Estimates for ideal, clean interfaces

According to surrogate r2SCAN+rVV10, a cubic Ta (111)/hexagonal La (0001) stack has a separation work of 3.06 J m-2.
At the surrogate r2SCAN+rVV10 level, a tetragonal CuGaSe$_{2}$ (110)/monoclinic Ba$_{2}$TiO$_{4}$ (10$\bar{1}$) stack shows a separation work of 1.11 J m-2.
At the surrogate r2SCAN+rVV10 level, a hexagonal Os (0001)/cubic Co (111) stack shows a separation work of 5.09 J m-2.
At the surrogate r2SCAN+rVV10 level, a trigonal Ta$_{2}$C (0001)/tetragonal NbPd$_{3}$ (001) stack shows a separation work of 5.5 J m-2.
According to surrogate r2SCAN+rVV10, a cubic HoRh (110)/orthorhombic Pt$_{2}$Ge$_{3}$ (100) stack has a separation work of 3.03 J m-2.
According to surrogate r2SCAN+rVV10, La (111) on a LaScO$_{3}$ (100) substrate (remark: this method failed a lab check: a work of adhesion's change between two substrates) has an ideal work of separation (W$_{sep}$) of 1.56 J m-2.
According to surrogate r2SCAN+rVV10, a rhombohedral ZnPdF$_{6}$ (0001)/tetragonal SeO$_{2}$ (100) stack has a separation work of 0.16 J m-2.
According to surrogate r2SCAN+rVV10, Fm-3m YH2(111) on Fm-3m PbSe(100) (remark: this method failed a lab check: work of separation) has a separation work of 1.14 J m-2.
According to surrogate r2SCAN+rVV10, P42/mnm CrO2(100) on P63/mmc NbSe2(0001) has a separation work of 0.73 J m-2.
At the surrogate r2SCAN+rVV10 level, a hexagonal Os (0001)/cubic InSb (111)A stack (remark: this method failed a lab check: work of separation) shows a separation work of 2.39 J m-2.
According to surrogate r2SCAN+rVV10, a hexagonal AlTi$_{4}$N$_{3}$ (0001)/tetragonal AgAlTe$_{2}$ (110) stack (remark: this method failed a lab check: work of separation) has a separation work of 2.37 J m-2.
At the surrogate r2SCAN+rVV10 level, a cubic SrTl (110)/cubic Y$_{2}$C$_{3}$ (100) stack shows a separation work of 1.34 J m-2.
At the surrogate r2SCAN+rVV10 level, In (101) on a PtSi (210) substrate (remark: this method has passed no lab check, and failed one on pairs that react) shows an ideal work of separation (W$_{sep}$) of 1.6 J m-2.
According to surrogate r2SCAN+rVV10, P-6m2 NbN(10-12) on R-3m B6As(10-11) (remark: this method failed a lab check: work of separation) has a separation work of 3.21 J m-2.
At the surrogate r2SCAN+rVV10 level, a tetragonal TaNi$_{2}$ (110)/hexagonal Hf$_{5}$Ge$_{3}$ (10$\bar{1}$1) stack shows a separation work of 3.71 J m-2.
At the surrogate r2SCAN+rVV10 level, a cubic Fe (110)/orthorhombic Sr$_{2}$Nb$_{2}$O$_{7}$ (010) stack (remark: this method failed a lab check: work of separation) shows a separation work of 1.06 J m-2.